Approximate values: calculated results with some random noise added.

The E$_{mig}$ along [0 1 1] that approximate DFT (r2SCAN) assigns to Au migration by the vacancy mechanism in TiSi2 (Fddd, C54, on Ti's site, paired with a vacancy of Ti) is about 4.22 eV.
For the 3D migration barrier of interstitial antimony diffusion in ZnS (F$\bar{4}$3m, No. 216, zinc-blende, singly negative) (remark: In r2SCAN a form with the displaced host atom further from the guest, or the host further rearranged, lies up to 0.2 eV below the lowest compact form), approximate hybrid DFT (HSE06) yields 0.90 eV.
The E$_{mig}$ along [0 0 1] that approximate hybrid DFT (HSE06) assigns to interstitial sodium diffusion in SiO$_2$ (P3$_2$21, No. 154, α-quartz, singly positive) is about 0.1 eV.
When diffusion of gold-site aluminum via gold vacancies in Au (Fm$\bar{3}$m, No. 225, fcc) is treated with approximate DFT (r2SCAN), the 3D migration barrier is about 0.4 eV.
Note that the approximate hybrid DFT (HSE06) migration energy in the (0 0 1) plane for Zr migration by the interstitial mechanism in YOF (R-3m, rhombohedral, charge +2, unpaired electrons: 2) (remark: In r2SCAN the search met a form with two or more host atoms on other elements' sites, 4.4 eV under the path's top; If the spin changes on the way, to 0 unpaired electrons, the barrier in r2SCAN could be as low as 4.44 eV; If the spin changes on the way, to 0 unpaired electrons, the barrier in HSE06 could be as low as 4.43 eV) is about 4.24 eV.
For the 3D migration barrier for interstitial beryllium diffusion in BAs (F$\bar{4}$3m, No. 216, zinc-blende, doubly positive), the approximate DFT (r2SCAN) value is about 0.48 eV.
Result for interstitial iron diffusion in HfZrO$_4$ (Pc, No. 7, ordered ferroelectric, triply positive, unpaired electrons: 1) (remark: If the spin changes on the way, to 3 unpaired electrons, the barrier in r2SCAN in the smaller cell could be as low as 2.37 eV; If the spin changes on the way, to 5 unpaired electrons, the barrier in r2SCAN could be as low as 2.23 eV; If the spin changes on the way, to 5 unpaired electrons, the barrier in HSE06 could be as low as 2.06 eV), approximate DFT (r2SCAN) level, E$_{mig}$ along [1 0 0]: about 3.4 eV.
The approximate DFT (r2SCAN) prediction for the E$_{mig}$ along [0 0 1] of Sn migration by the interstitial mechanism in ZrSiO4 (I41/amd, zircon-type, charge +4) (remark: In r2SCAN a form with the displaced host atom further from the guest, or the host further rearranged, lies up to 0.6 eV below the lowest compact form) is about 0.4 eV.
For the E$_{mig}$ along [1 0 1] of interstitial tungsten diffusion in ZrO$_2$ (P2$_1$/c, No. 14, monoclinic, net charge +6) (remark: r2SCAN's barrier changed by -0.81 eV from the smaller supercell to the larger, so it may not be converged in the cell's size; The r2SCAN search in 96 sites also met a path whose top is at only about 2.0 eV), approximate DFT (r2SCAN) yields 2.07 eV.
Method: approximate hybrid DFT (HSE06); property: 3D migration barrier; structure: interstitial aluminum diffusion in BAs (F$\bar{4}$3m, No. 216, zinc-blende, triply positive); value: about 2.5 eV.
The migration energy in the (0 0 1) plane for Al migration by the interstitial mechanism in La2O3 (P-3m1, hexagonal, charge +3) (remark: The lowest form distorts the whole of the smaller supercell, so paths through it had only the larger one's lighter search; The lowest form's or the saddle's largest moves, in the smaller cell and then in HSE06, add up to over 0.8 Å, so HSE06's value is less sure), according to approximate hybrid DFT (HSE06), is about 1.17 eV.
The approximate hybrid DFT (HSE06) prediction for the 3D migration barrier of interstitial manganese diffusion in SiGe (F$\bar{4}$3m, No. 216, ordered zinc-blende, net charge 0, unpaired electrons: 3) is about 0.48 eV.
The short answer is that the approximate hybrid DFT (HSE06) 3D migration barrier for interstitial gold diffusion in AlAs (F$\bar{4}$3m, No. 216, zinc-blende, singly negative) is 0.35 eV.
